Machine-learning estimates, not calculations

At the surrogate r²SCAN+rVV10 level, NiSi (111) covered by Cu (111) (remark: this method has passed no lab check, and failed one on pairs that react) shows an ideal work of separation (W_sep) of 2.99 J m⁻².
According to surrogate r²SCAN+rVV10, I222 Ag2BaSnSe4(001) on R-3m Sb2Te3(0001) has a separation work of 0.26 J m⁻².
At the surrogate r²SCAN+rVV10 level, a cubic Cu3Au (110)/hexagonal YCu5 (10-10) junction shows a separation work of 3.03 J m⁻².
At the surrogate r²SCAN+rVV10 level, Cmm2 V2MoO8(010) on Fm-3m Rb2SnCl6(111) shows a separation work of 0.27 J m⁻².